Surrogate-model predictions

With ML-DFT-HSE06, we obtain for Bi migration by the vacancy mechanism in SiC (P63mc) (4H, on C's site, paired with a vacancy of C, charge +1) a migration barrier of 5.75 eV.